Formula	Space group	Method	Formation enthalpy [eV per atom]
RhZnNa8	Cmcm	ML-revTPSS	0.0